Estimates, from a fitted model

Columns: ML-estimated average volume per atom [Å³]; ML-estimated highest Γ-point phonon frequency [cm⁻¹]
CaNi2B6 = 9.2 950
CaAg2Cl2O3 = 17.3 652
Na6Si0.2Ge1.8O7 = 13.6 837
PrAs2H2CO6 = 13.1 2055
Mn18Sb3AsS16 = 18.8 338
HfSc2 = 24 199
TlDyS2 = 26 256
Ca6RhS4Br7 = 27 354